Estimated by a model fitted to DFT

| Formula | Method | Remark | Result |
|---|---|---|---|
| trigonal SiO<sub>2</sub> (01-11) on a CaSO<sub>4</sub> (001) substrate | ML-predicted r2SCAN+rVV10 | - | work per unit area to separate the interface into two free surfaces 1.27 J/m2 |
| Ca (111)/HfGeO<sub>4</sub> (001) | ML-predicted r2SCAN+rVV10 | this method failed a lab check: a work of adhesion's change between two substrates | reversible work per unit area to separate the interface into two free surfaces 3.19 J/m2 |
| TiSi (001) on a CaMoO<sub>4</sub> (112) substrate | ML-predicted r2SCAN+rVV10 | this method failed a lab check: work of separation | work per unit area to separate the interface into two free surfaces 1.26 J/m2 |
| YSi (010) on a TlI (010) substrate | ML-predicted r2SCAN+rVV10 | this method failed a lab check: work of separation | work per unit area to separate the interface into two free surfaces 0.74 J/m2 |